| compound | symmetry | method | remark | result |
|---|---|---|---|---|
| Na2SbW2O5F9 | P1 | ML-r2SCAN+rVV10 | - | hole mass 12.2 m_e |
| β-Ga2O3/β-Al1.5Ga0.5O3 heterostructure on a (001) β-Al1.5Ga0.5O3 substrate | - | an ML model of a dielectric-dependent hybrid + spin-orbit coupling | this method failed a lab check | electron barrier from the first layer into the second 1.45 eV |
| Mg3AgPN4 | P-1 | ML-DFT-r2SCAN | - | static permittivity 11.4 |
| CdF2(110) [Fm-3m]/CaCl2(110) [Pnnm] interface | - | ML-r2SCAN+rVV10 with HSE06 band edges | - | valence offset (film less substrate) -1.87 eV |
| Sn4As3/InAs(001) Schottky junction | - | ML-DFT-r2SCAN | - | interface energy 0.54 J/m² |
| CdHg3Pb2F12 | C2/c | ML-r2SCAN+U | - | mean electron mass 1.11 m_e |
| CuInSe2(110) [I-42d] covered by Rh2O3(100) [Pbcn], fit 2 | - | ML-r2SCAN+rVV10 | this method failed a lab check | work of separation 1.45 J/m² |
| Ca3SnO(100) [Pm-3m]/CrCl3(0001) [R-3] interface | - | ML-r2SCAN+rVV10 with HSE06 band edges | - | valence offset (film less substrate) 3.46 eV |
| Na3IrH6 | Pnma | ML-DFT-r2SCAN | without LO-TO splitting | top optical phonon 2149 cm-1 |
| YGa/AlGaAs2(001) Schottky junction | - | ML-DFT-r2SCAN | - | interface energy -0.63 J/m² |
| La6Mg5Cu3Ni3B7 | P21/m | ML-DFT-r2SCAN | - | energy of formation -0.32 eV/atom |
| SiSe2(110) [Ibam] covered by NaCl(100) [Fm-3m] | - | ML-r2SCAN+rVV10 | this method failed a lab check | work of separation 0.13 J/m² |